Learned estimates of DFT results for materials that may not exist:

ML-DD-RSH-CAM run on monoclinic CuBeGaSe3 (Cm), vanadium incorporated on the Cu sublattice (remark: further charges may be stable) finished: (+1/0) level relative to the valence band maximum = 2.13 eV
ML-DFT (r2SCAN) run on a-Si30C25O12H33 (ρ = 2.608 g/cm³) (remark: a learned potential made the glass) finished: ε_s = 7.43
ML-r2SCAN+rVV10 with HSE06 band edges run on tetragonal Sr4SbAsO (I4mm), Sc incorporated on the As sublattice (remark: further charges may be stable) finished: acceptor ionization energy (0/-1) = 1.40 eV
ML-DFT (r2SCAN) run on Pt3Rh/a-SiO2 (remark: a learned potential made the glass) finished: work of separation with slabs frozen at the interface geometry = 0.46 J m⁻²
ML-hybrid DFT (HSE06) run on Cu2ZnSiO2S2 (Fmm2), (100) surface, from the bulk band edges finished: valence band maximum below the vacuum level = 5.86 eV
ML-r2SCAN+rVV10 run on orthorhombic SiOSe (I2_12_12_1) finished: predicted band gap = 3.14 eV
ML-hybrid DFT (HSE06) run on LiGe2N3 (Pbcn) finished: E_form = -0.33 eV/atom
ML-hybrid DFT (HSE06) run on monoclinic V3Zn5Cr10As2O30 (Pm) finished: predicted band gap = 2.30 eV
ML-r2SCAN with HSE06 band edges run on LiCuSe (F-43m), Sn on Se's site, in the growth that favours it most (remark: further charges may be stable) finished: E_form (E_F at midgap) = 2.71 eV
ML-r2SCAN+U run on rhombohedral Cu3SnTa3O11 (R-3c), T = 300 K finished: lattice thermal conductivity without isotope scattering = 1.62 W m⁻¹ K⁻¹
ML-r2SCAN+rVV10 run on trigonal MgCl2(0001) on top of cubic CaO(100), coincidence cell 2 (remark: this method failed a lab check) finished: work per unit area to separate the interface into two free surfaces = 0.23 J m⁻²
ML-r2SCAN+rVV10 run on amorphous Sb15Ga27S58 (remark: a learned potential made the glass) finished: energy of formation = -0.51 eV/atom
ML-r2SCAN+rVV10 run on Zn(0001)/Fe2P-type Pd2Si(0001) (remark: this method failed a lab check) finished: reversible work per unit area to separate the interface into two free surfaces = 2.10 J m⁻²
ML-DFT (r2SCAN) run on hexagonal WMo3C6 (P6_3/mcm), (11-22) face finished: work function Φ = 4.75 eV
ML-rev-vdW-DF2 run on orthorhombic K2CaS2 (Cmc2_1) finished: E_form = -1.55 eV/atom
ML-PBEsol+U run on tetragonal Ba2La2V3CrO12 (P4_2/mmc) finished: static dielectric constant κ = 48.6
ML-DFT (r2SCAN) run on trigonal GdRuPO6 (P312) finished: E_form = -2.35 eV/atom
ML-hybrid DFT (HSE06) run on triclinic Fe28H22N4 (P-1) finished: predicted band gap = 0.00 eV
ML-DFT (r2SCAN) run on triclinic Sr2GeIr2PdO12 (P1) finished: predicted band gap = 0.59 eV
ML-DFT (r2SCAN) run on trigonal Tl2Cr2CuSe7 (P31m), (11-22) face finished: r²SCAN ΔE_ads(H) = -0.17 eV
ML-DFT (r2SCAN) run on tetragonal CsCrTe (P4/nmm), Te and Cr on each other's sites, charge: 0 finished: energy cost of swapping two nearby atoms = 4.32 eV
ML-r2SCAN with HSE06 band edges run on monoclinic Ta2SiO7 (C2), O monovacancy, at the allowed chemical potentials that minimize its formation energy (remark: further charges may be stable) finished: E_form (E_F at midgap) = -1.05 eV
ML-DFT (r2SCAN) run on cubic ZrTaMoIr (F-43m) finished: predicted band gap = 0.00 eV
ML-r2SCAN with HSE06 band edges run on film of YSb on Si(111), with Al segregation (remark: this method failed a lab check) finished: electron barrier height = 0.51 eV